Compound, Method, Remark, Static dielectric constant
non-crystalline Si69N20C8H3 (density 2.424 g/cm³), ML-DFT-r2SCAN, a learned potential made the glass, 15
amorphous Ga54Zr46 oxide, ML-DFT-r2SCAN, a learned potential made the glass, 17
non-crystalline Ge5Sb36Te59 (at.%), ML-DFT-r2SCAN, a learned potential made the glass, 42
non-crystalline In45Si55 (at.%), ML-DFT-r2SCAN, a learned potential made the glass, 21
non-crystalline Si0.59B0.41O1.261N0.356, ML-DFT-r2SCAN, a learned potential made the glass, 4.3
non-crystalline (ZnO)0.63(SiO2)0.3(GeO2)0.07, ML-DFT-r2SCAN, a learned potential made the glass, 9
non-crystalline Ge10As28Se32S30 (at.%), ML-DFT-r2SCAN, a learned potential made the glass, 9
amorphous Hf47Sc28Ni25 oxide, ML-DFT-r2SCAN, a learned potential made the glass, 19
amorphous Ni54Hf46 oxide, ML-DFT-r2SCAN, a learned potential made the glass, 17
non-crystalline (ZrO2)0.958(P2O5)0.042, ML-DFT-r2SCAN, a learned potential made the glass, 22
amorphous Sc74Y13Fe13 oxynitride with 60% N, ML-DFT-r2SCAN, a learned potential made the glass, 24
amorphous Zn55Ge23As22 oxide, ML-DFT-r2SCAN, a learned potential made the glass, 11
amorphous Ca12Se88, ML-DFT-r2SCAN, a learned potential made the glass, 10
amorphous Si85B15 oxynitride with 90% N, ML-DFT-r2SCAN, a learned potential made the glass, 8
non-crystalline (SiO2)0.763(TiO2)0.161(La2O3)0.075, ML-DFT-r2SCAN, a learned potential made the glass, 7.5
amorphous Bi66Te34 oxide, ML-DFT-r2SCAN, a learned potential made the glass, 27
non-crystalline Sn0.72Si0.28O1.333N0.444, ML-DFT-r2SCAN, a learned potential made the glass, 16
non-crystalline (ZrO2)0.7(BaO)0.19(TiO2)0.11, ML-DFT-r2SCAN, a learned potential made the glass, 21
amorphous Ta56Hf30Mo14 oxide, ML-DFT-r2SCAN, a learned potential made the glass, 17
non-crystalline Ag19Sb27Se28S26 (at.%), ML-DFT-r2SCAN, a learned potential made the glass, 23
non-crystalline Nb0.54Y0.46O1.484N0.371, ML-DFT-r2SCAN, a learned potential made the glass, 24
non-crystalline Ca20Sb18Se62 (at.%), ML-DFT-r2SCAN, a learned potential made the glass, 20
amorphous Ge35Te34Sb31, ML-DFT-r2SCAN, a learned potential made the glass, 38
amorphous Ge69Y31 oxynitride with 43% N, ML-DFT-r2SCAN, a learned potential made the glass, 14
non-crystalline (ZnO)0.637(SiO2)0.264(Ga2O3)0.049(In2O3)0.049, ML-DFT-r2SCAN, a learned potential made the glass, 10
non-crystalline Si0.58Al0.42O1.11N0.453, ML-DFT-r2SCAN, a learned potential made the glass, 7.0
amorphous Ga51Al33B16 oxide, ML-DFT-r2SCAN, a learned potential made the glass, 9
non-crystalline (Na2O)0.637(Ga2O3)0.133(SnO2)0.23, ML-DFT-r2SCAN, a learned potential made the glass, 10
amorphous Si88La12 oxynitride with 66% N, ML-DFT-r2SCAN, a learned potential made the glass, 10
non-crystalline (HfO2)0.927(Lu2O3)0.042(TiO2)0.031, ML-DFT-r2SCAN, a learned potential made the glass, 19
amorphous La87Al11Ti2 oxide, ML-DFT-r2SCAN, a learned potential made the glass, 25
non-crystalline (Al2O3)0.563(CaO)0.319(La2O3)0.118, ML-DFT-r2SCAN, a learned potential made the glass, 11